Surrogate-model predictions

diamond-cubic C, diffusion of the Ru_{C}-V_{C} complex, neutral by ML-estimated DFT-HSE06 => migration barrier 8.37 eV
hexagonal La₂O₃, diffusion of the Cl_{O}-V_{O} complex, +1 charge state by ML-DFT-r2SCAN => migration barrier 2.63 eV